Calculated results with some random noise added

- beta-Ga2O3 (C2/m), Be on Ga's site next to interstitial Ga: approximate HSE06 (remark: Be_Ga–Ga_i(+2) has rearranged away from the named sites) binding energy Eb for (Be_Ga-Ga_i) (q = +2) from Be_Ga (q = -1) + Ga_i (q = +3) (positive = bound) 3.49 eV
- monoclinic ZrO2 (P21/c), F on O's site next to a vacancy of Zr: approximate HSE06 (remark: F_O–v_Zr can rearrange into a lower defect; v_Zr can rearrange into a lower defect) binding energy Eb for (F_O-V_Zr) (q = -3) from F_O (q = +1) + V_Zr (q = -4) (positive = bound) 1.89 eV